| compound | theory | remark | density [g/cm³] |
|---|---|---|---|
| amorphous Si73B20Al7 oxide | ML-r²SCAN+rVV10 | a learned potential made the glass | 2.2 |
| amorphous Hf65Al35 oxynitride with 49% N | ML-r²SCAN+rVV10 | a learned potential made the glass | 8.1 |
| glassy Ge29Sb30Se41 | ML-r²SCAN+rVV10 | a learned potential made the glass | 5.2 |
| glassy Zr0.43Hf0.29Si0.16Al0.12O1.225N0.476 | ML-r²SCAN+rVV10 | a learned potential made the glass | 6.2 |
| glassy 69.7TiO2·14.3Al2O3·16ZrO2 | ML-r²SCAN+rVV10 | a learned potential made the glass | 4.0 |
| amorphous Sb62Sn26Si12 oxide | ML-r²SCAN+rVV10 | a learned potential made the glass | 5.5 |
| glassy Ag10Sn6Te84 | ML-r²SCAN+rVV10 | a learned potential made the glass | 6.2 |
| amorphous Co53Ti47 oxynitride with 64% N | ML-r²SCAN+rVV10 | a learned potential made the glass | 5.0 |
| glassy 84.4GeO2·15.6Ta2O5 | ML-r²SCAN+rVV10 | a learned potential made the glass | 4.9 |
| glassy 71.9SiO2·10.2P2O5·9.6Al2O3·8.4ZrO2 | ML-r²SCAN+rVV10 | a learned potential made the glass | 2.5 |
| non-crystalline Co77Zn12Pb11 | ML-r2SCAN meta-GGA | a learned potential made the glass | 9.2 |
| non-crystalline Fe84Y13P3 | ML-r2SCAN meta-GGA | a learned potential made the glass | 6.8 |
| non-crystalline Co60Ti14Ge26 | ML-r2SCAN meta-GGA | a learned potential made the glass | 8.0 |
| glassy 60P2O5·40B2O3 | ML-r²SCAN+rVV10 | a learned potential made the glass | 2.4 |
| glassy 64.9SiO2·28.7SnO2·6.4In2O3 | ML-r²SCAN+rVV10 | a learned potential made the glass | 3.8 |
| glassy 68.4SiO2·24.6MgO·7Ta2O5 | ML-r²SCAN+rVV10 | a learned potential made the glass | 3.3 |
| glassy 78.1HfO2·17.7MgO·4.2Y2O3 | ML-r²SCAN+rVV10 | a learned potential made the glass | 8.5 |
| non-crystalline Zr46Ti20Co10Si24 | ML-r2SCAN meta-GGA | a learned potential made the glass | 5.8 |
| glassy Ge44Sb30S26 | ML-r²SCAN+rVV10 | a learned potential made the glass | 4.9 |
| glassy 69GeO2·31MgO | ML-r²SCAN+rVV10 | a learned potential made the glass | 4.1 |
| glassy 69ZnO·14.9In2O3·16.1SiO2 | ML-r²SCAN+rVV10 | a learned potential made the glass | 5.5 |
| glassy BaO | ML-r²SCAN+rVV10 | a learned potential made the glass | 5.5 |
| glassy Ge44Sb21Te10S25 | ML-r²SCAN+rVV10 | a learned potential made the glass | 4.9 |
| glassy Ba35Te43Se22 | ML-r²SCAN+rVV10 | a learned potential made the glass | 5.3 |
| non-crystalline Mo55Ga21P24 | ML-r2SCAN meta-GGA | a learned potential made the glass | 8.2 |
| glassy 74SiO2·26TiO2 | ML-r²SCAN+rVV10 | a learned potential made the glass | 2.5 |
| glassy Zn27Ga25Se48 | ML-r²SCAN+rVV10 | a learned potential made the glass | 5.0 |
| glassy 87.6TiO2·7Nb2O5·4.3SiO2·1.1B2O3 | ML-r²SCAN+rVV10 | a learned potential made the glass | 3.9 |
| glassy 56.2Lu2O3·43.8ZnO | ML-r²SCAN+rVV10 | a learned potential made the glass | 8.6 |
| glassy Ge38As26Sb5Te31 | ML-r²SCAN+rVV10 | a learned potential made the glass | 5.4 |
| amorphous Ge5Mo64Te31 | ML-r²SCAN+rVV10 | a learned potential made the glass | 8.2 |
| glassy Ga17Ge18Si21Sb44 | ML-r²SCAN+rVV10 | a learned potential made the glass | 5.3 |